ML-r²SCAN+rVV10 with HSE06 band edges gives Au on Sn's site in Sn3Sb4 in P-43m (remark: further charges may be stable) an acceptor level (0/−1) above E$_{v}$ of 0.05 eV.
ML-r²SCAN with HSE06 band edges predicts that antisite sodium on the beryllium sublattice (Na$_{\mathrm{Be}}$) in sodium beryllium phosphide NaBeP in P4/nmm (remark: further charges may be stable) has an acceptor level (0/−1) above E$_{v}$ of 0.10 eV.